Values estimated by a neural network (not calculations):

At the ML-r2SCAN+rVV10 level, RaTeS2 in P-421m (at 300 K) shows a coherence contribution to lattice thermal conductivity in percent of 6.5.